Estimates from a network trained on simulations for possibly hypothetical materials.

[ML-r²SCAN+rVV10 with HSE06 band edges] orthorhombic ordered CdSe0.75Te0.25 in Pmn2_1, Te-on-Cd antisite, under the most favorable growth conditions for the defect (remark: further charges may be stable): ΔHf (EF = E_VBM + Eg/2) = 1.6 eV
[ML-r²SCAN+U] monoclinic CsRe2F8 in C2/m: enthalpy of formation = -2.5 eV/atom
[ML-HSE06] HgCaO2 in C2/m, (100) surface, from the bulk band edges: valence band maximum below the vacuum level = 6.4 eV
[ML-r²SCAN+rVV10] amorphous Zr0.58Ta0.37La0.05Ox (remark: a learned potential made the glass): density (d) = 6.6 g/cm³
[ML-r2SCAN] Cu4Hg3PdRu2W2 in P42/mcm: enthalpy of formation = 0.1 eV/atom
[ML-r²SCAN+U] triclinic Mn6Co2CO18 in P1 (remark: without LO-TO splitting): highest-frequency Γ mode without LO–TO splitting = 1112 cm-1
[ML-r²SCAN+U] CuBe4O4F in P-3m1 (remark: without LO-TO splitting): highest-frequency Γ mode without LO–TO splitting = 972 cm-1
[ML-r²SCAN with HSE06's shift] amorphous P4Se83Te13 (remark: a learned potential made the glass; this method failed a lab check): estimated Tauc gap = 1.2 eV
[ML-r2SCAN] amorphous Mg0.42Al0.34Si0.24Ox (remark: a learned potential made the glass): estimated energy gap including band tails = 4.0 eV
[ML-HSE06+D3] rhombohedral CdSb2S4 in R-3m, neutral S monovacancy, under sulfur-rich conditions: ΔEf = 1.6 eV
[ML-r²SCAN+rVV10 with HSE06 band edges] I4/mcm Mo2B(211) on P21/c La2Si2O7(001) (remark: this method failed a lab check): n-type Schottky barrier = 3.0 eV
[ML-QSGW] monoclinic Li2ZnSnSeS3 in Cm: estimated bandgap energy = 3.9 eV
[ML-r2SCAN] orthorhombic Be3CdGa4AuO11 in Ama2: high-frequency dielectric constant ε∞ = 4.4
[ML-HSE06+SOC] AlAsP (P fraction 0.1875)/InAlP (In fraction 0.1875), strained to AlAs0.8125P0.1875 (001) (remark: this method failed a lab check): conduction-band edge of In0.1875Al0.8125P above that of AlAs0.8125P0.1875 = -0.2 eV
[ML-r2SCAN] rhombohedral Mg3Hf3In3B8 in R3m: rigidity modulus = 66 GPa
[ML-r2SCAN] cubic Tm2AgGe in Fm-3m, neutral Ge monovacancy, under germanium-rich conditions: ΔEf = 2.7 eV